Approximate values: calculated results with some random noise added.

Turning to vacancy-assisted diffusion of substitutional B on La sites in hexagonal lanthanum oxide (q=-3), the approximate HSE06 energy of the highest saddle point for an impurity jump amounts to 1.52 eV.
The entry for vacancy-assisted diffusion of substitutional Pd on Ta sites in bcc tantalum records the approximate r²SCAN energy of the highest saddle point for an impurity jump as about 1.6 eV.
With approximate r²SCAN, the energy of the highest saddle point for an impurity jump for Au migration by the vacancy mechanism in TiSi2 (Fddd, C54, on Ti's site, paired with a vacancy of Ti) is about 1.8 eV.
[approximate r²SCAN] The energy of the highest saddle point for an impurity jump for vacancy-assisted diffusion of substitutional Co on Ni sites in fluorite-type nickel disilicide (remark: The final single points moved r2SCAN's barrier by +0.30 eV, so it depends on the k-points, or on which electronic state a run finds; In r2SCAN the search met a form with two or more host atoms on other elements' sites, 2.0 eV under the path's top; The r2SCAN search in 96 sites also met a path whose top is at only about 3.0 eV) is 3.84 eV.
